Estimates for ideal, clean interfaces

Crystal; Method; Remark; Work of separation per unit area [J/m^2]
niobium diantimonide (10-1) grown on CaAg(111); estimated r2SCAN+rVV10; -; 1.89
body-centered cubic tungsten(110) grown on tetragonal yttrium disilicide (103); estimated r2SCAN+rVV10; -; 3.63
Pnma Ni2Si(101) on Pnma MgB4(100); estimated r2SCAN+rVV10; this method failed a lab check: work of separation; 2.39
PtAl(110) grown on pentatantalum trisilicide (110); estimated r2SCAN+rVV10; -; 4.28
calcium hydride iodide (001) grown on lanthanum lutetium oxide (001); estimated r2SCAN+rVV10; -; 0.35
ditantalum boride (211) grown on BaZrN2(001); estimated r2SCAN+rVV10; this method failed a lab check: work of separation; 1.6
PrPt2(100) grown on SrNbO3(010); estimated r2SCAN+rVV10; -; 2.94
HfW2(100) grown on Sr3Ti2O7(001); estimated r2SCAN+rVV10; this method failed a lab check: work of separation; 2.09